These calculated values have been blurred a little, so none is exact.

Within the approximate DFT (r2SCAN) approximation, the migration barrier (in all three dimensions) for Be_i migration in gallium monophosphide (2+ charge state) takes the value 0.9 eV.
Turning to Ge_i migration in cubic boron nitride (F-43m, zinc-blende, neutral charge state), the approximate hybrid DFT (HSE06) migration barrier (in all three dimensions) amounts to about 5.9 eV.
Applied to Cu_i migration in hexagonal boron nitride (P63/mmc, hexagonal, neutral charge state, unpaired electrons: 1), approximate hybrid DFT (HSE06) gives the migration barrier (within the (0 0 1) plane) as 0.05 eV.
Within the approximate DFT (r2SCAN) approximation, the migration barrier (along [0 1 0]) for Mn_i migration in monoclinic aluminum(III) oxide (C2/m, θ-phase, 2+ charge state, unpaired electrons: 5) takes the value 1.34 eV.
